These calculated values have been blurred a little, so none is exact.

If approximate r2SCAN+rVV10 with HSE06 band edges is used for a CF/In2Se3-oct van der Waals heterostructure, the resulting conduction-band edge of CF above that of In2Se3-oct is about 0.9 eV.
System: a Bi2Te2Se/WSi2N4 van der Waals heterostructure; functional: approximate r2SCAN+rVV10 with HSE06 band edges; conduction-band edge of Bi2Te2Se above that of WSi2N4: -1.88 eV.
The approximate r2SCAN+rVV10 with HSE06 band edges value of the conduction-band edge of GeH above that of HfSe2 for GeH on HfSe2 (remark: unreliable, as it has next to no gap) is about 1.7 eV.
The conduction-band edge of WS2 above that of WSe2 that approximate r2SCAN+rVV10 with HSE06 band edges assigns to a WS2/WSe2 van der Waals heterostructure is -0.09 eV.
Within approximate r2SCAN+rVV10 with HSE06 band edges, the conduction-band edge of WTeSe above that of Mo0.5W0.5S2 for a WTeSe/Mo0.5W0.5S2 van der Waals heterostructure comes to 0.4 eV.
Estimated conduction-band edge of WTe2 above that of MoTe2 for a WTe2/MoTe2 van der Waals heterostructure (approximate r2SCAN+rVV10 with HSE06 band edges): about 0.11 eV.
With the approximate r2SCAN+rVV10 with HSE06 band edges functional, the conduction-band edge of InSe above that of MoSeTe for an InSe/MoSeTe van der Waals heterostructure works out to -0.48 eV.
As for HfS3 on SnS2, the conduction-band edge of HfS3 above that of SnS2 with approximate r2SCAN+rVV10 with HSE06 band edges comes out at 0.40 eV.
In approximate r2SCAN+rVV10 with HSE06 band edges, the conduction-band edge of CaFI above that of CdBr2 associated with a CaFI/CdBr2 van der Waals heterostructure is 1.99 eV.
The approximate r2SCAN+rVV10 with HSE06 band edges conduction-band edge of BiOCl above that of InOBr for a BiOCl/InOBr van der Waals heterostructure is -0.79 eV.
In this work, the conduction-band edge of Mo0.75W0.25S2 above that of GaSe for a Mo0.75W0.25S2/GaSe van der Waals heterostructure at the approximate r2SCAN+rVV10 with HSE06 band edges level is about -0.9 eV.
As for Mo0.75W0.25Te2 on MoTeSe, the conduction-band edge of Mo0.75W0.25Te2 above that of MoTeSe with approximate r2SCAN+rVV10 with HSE06 band edges comes out at 0.6 eV.
